Neural-network predictions for known or invented materials (not first-principles results).

Calculations on FeGa₂Y₃ (P-3m1) with ML-r2SCAN meta-GGA yield a universal elastic anisotropy (AU) of 0.93.
Calculations on LaYAgCa (P4mm) with ML-r2SCAN meta-GGA yield a maximum plasma frequency of 3.04 eV.
With ML-r²SCAN+rVV10, we obtain for TlBiS₂(01-12)/AlInP₂(100) [zincblende (110)] a shortest nearest-neighbour distance across the interface of 2.23 Å.
With ML-r2SCAN meta-GGA, we obtain for InPt₆Zr (P4/mmm) an unscreened free-electron (Drude) plasma energy of 3.56 eV.
With ML-DFT-LDA, we obtain for alpha-Cr a mean atomic volume of 11.1 Å³/atom.
Calculations on Pt₂Y₂Zn (Immm) with ML-r2SCAN meta-GGA yield a crystallographic density Dx of 10.3 g/cm3.
With ML-r2SCAN meta-GGA, we obtain for Sr5Zn5Si (P-6m2) an ε1 at 633 nm of -5.5.
With ML-r²SCAN+U, we obtain for MnO₉P₃ (Pccn) (at 300 K) a κ_lat (c axis) of 2.83 W/(m·K).
With ML-r2SCAN meta-GGA, we obtain for La₆ScZn₂ (C2/m) a C44 of 21.8 GPa.
Calculations on Au₈BiGe₂La₃Nb₂ (I4/mmm) with ML-r2SCAN meta-GGA yield a C13 of 84 GPa.
Calculations on CuMn₃O (Cmcm) with ML-r2SCAN meta-GGA yield a C44 of 57.3 GPa.
Calculations on NaFeBi (C2/m) with ML-r2SCAN meta-GGA yield an interband ε2 at 2 eV of 12.3.